Surrogate-model predictions for real and hypothetical materials (not calculations):

Cl35 Cs8 Cu7 Pu2 Tl7 in Cmmm, No. 65 was studied in ML-r2SCAN+U+rVV10 (remark: without LO-TO splitting), where its highest optical phonon frequency at Γ equals 314 1/cm.

Ag1 Ba2 Er2 Li1 Te6 in C2/m, No. 12 was studied in ML-r2SCAN (remark: without LO-TO splitting), where its highest optical phonon frequency at Γ equals 195 1/cm.

Within ML-r2SCAN+U, Mg2 O12 Pb2 Tl1 V3 in I4₁/acd, No. 142 (remark: without LO-TO splitting) is found to have a highest optical phonon frequency at Γ of 910 1/cm.

Within ML-r2SCAN+rVV10, RbSmCoSe3 in Cmcm (remark: without LO-TO splitting) is found to have a highest optical phonon frequency at Γ of 238 1/cm.

Within ML-r2SCAN, As1 Cl1 K6 O5 in F4̄3m, No. 216 (remark: without LO-TO splitting) is found to have a highest optical phonon frequency at Γ of 741 1/cm.

Within ML-HSEsol, Be2 S3 Zn1 in Cc, No. 9 (remark: without LO-TO splitting) is found to have a highest optical phonon frequency at Γ of 599 1/cm.

Within ML-r2SCANh, Tl2RaO4 in P21/m (remark: without LO-TO splitting) is found to have a highest optical phonon frequency at Γ of 521 1/cm.

Within ML-r2SCAN+U, Li2Ni5GeP2O13 in C2/c (remark: without LO-TO splitting) is found to have a highest optical phonon frequency at Γ of 1028 1/cm.

In2 La1 O5 Pt2 in I4₁/a, No. 88 was studied in ML-r2SCAN (remark: without LO-TO splitting), where its highest optical phonon frequency at Γ equals 618 1/cm.

Pb1 S6 V2 in C2/m, No. 12 was studied in ML-r2SCAN (remark: without LO-TO splitting), where its highest optical phonon frequency at Γ equals 426 1/cm.

Within ML-r2SCAN, O5 Se5 Sn2 in C2/m, No. 12 (remark: without LO-TO splitting) is found to have a highest optical phonon frequency at Γ of 751 1/cm.

SrTh(PO4)2 in C2 was studied in ML-r2SCAN (remark: without LO-TO splitting), where its highest optical phonon frequency at Γ equals 1092 1/cm.